# Estimates from a network trained on simulations for possibly hypothetical materials (not simulated directly)

We ran ML-r2SCAN on a (102)-oriented surface of Sr$_2$Ge$_3$O$_8$ [P2$_1$/c] (from the bulk band edges) and found that its ionization potential (IP) is 6.51 eV. We ran ML-r2SCAN on Zn$_2$CuAlS$_4$ [P-1] and found that its static ε$_r$ is 8.4. When amorphous Ge46Ga18S14Se22 is calculated with ML-r2SCAN+D3 (remark: a learned potential made the glass), the E$_{form}$ is -0.21 eV per atom. We ran ML-r2SCAN+rVV10 on the TaTcTe$_4$ homobilayer (remark: this method failed a lab check) and found that its interfacial work of separation is 0.346 J/m2. We ran ML-r2SCAN+rVV10 with HSE06 band edges on ML BiOBr/1T-TaSe$_2$ (remark: this method failed a lab check) and found that its electron injection barrier is 0.17 eV. When TlEr$_{3}$N [Pm$\bar{3}$m, cubic] is calculated with ML-r2SCAN, the bulk modulus is 100 GPa. When amorphous Sb-Se (34 at.% Se, balance Sb) is calculated with ML-r2SCAN with HSE06's shift (remark: a learned potential made the glass; this method failed a lab check), the estimated Tauc optical gap is 0.41 eV. We ran ML-r2SCAN+D4 on a (131)-oriented surface of CsSc$_3$O$_5$ [Cmcm] and found that its ionization potential (IP) is 4.71 eV. We ran ML-r2SCAN+rVV10 with HSE06 band edges on O on Br's site in Fr6I5Br [C2/m] (remark: further charges may be stable) and found that its ε(+/0) − E$_v$ is 1.11 eV. When NiGe$_2$P$_3$ [Imm2] is calculated with ML-r2SCAN, the estimated band gap is 0.00 eV. When CaFe$_{15}$Ge$_3$P$_5$ [P-3m1] is calculated with ML-r2SCAN (remark: without LO-TO splitting), the top zone-centre optical mode is 430 cm-1. We ran ML-HSE06 on a learned potential's paths on $\mathrm{Ta_{i}}$ diffusion in IrTa$_3$O$_9$ [P6$_3$] (ion charge: 1, path: the easiest) and found that its activation energy for migration is 2.53 eV. When BaLaGaO4 [I4mm] is calculated with ML-r2SCAN, the clamped-ion dielectric permittivity ε(∞) is 4.37. When Y$_4$RhO$_2$Al [R-3m] is calculated with ML-r2SCAN, the estimated band gap is 0.00 eV. We ran ML-r2SCAN on Zn2YTaO6 [R-3] and found that its static ε$_r$ is 37.6. We ran ML-HSE06 on vanadium at the Sn position in Ag$_2$SnGeS$_4$ [Pmn2$_1$] (remark: further charges may be stable) and found that its ε(+/0) − E$_v$ is 0.55 eV. When a (110)-oriented surface of Ba$_5$Al$_2$Zn$_3$Pt [Cmcm] is calculated with ML-r2SCAN+rVV10, the work function is 2.29 eV. When the (001) surface of MoHf4C4 [I4/m] is calculated with ML-r2SCAN, the work function is 3.68 eV. When monolayer Bi2Se3 on Pb(111) is calculated with ML-r2SCAN+rVV10, the unrelaxed work of separation W$_{sep}$ is 0.45 J/m2. We ran ML-HSE06 on amorphous Si-Sb-Te-Se-Ge (22 at.% Sb, 22 at.% Te, 18 at.% Se and 14 at.% Ge, balance Si) (remark: a learned potential made the glass) and found that its estimated band gap E$_g$ excluding band-tail states is 1.51 eV. We ran ML-RPBE on a (0001)-oriented surface of Pd$_4$Au$_3$Hg [R-3m] and found that its C adsorption energy (RPBE) is 3.38 eV. We ran ML-r2SCAN on Ba3Sr2Mg3 [Immm] and found that its bulk modulus is 14.5 GPa. We ran ML-r2SCAN, quasi-harmonic to first order on Na$_5$Tb$_4$Sn$_4$O$_{16}$F [Cmm2] and found that its α$_V$/3 at room temperature (r2SCAN) is 10.9 ppm/°C. We ran ML-r2SCAN, quasi-harmonic to first order on Ta$_8$CrGe$_5$ [P6/mmm] and found that its α$_V$/3 at room temperature (r2SCAN) is 7.4 ppm/°C.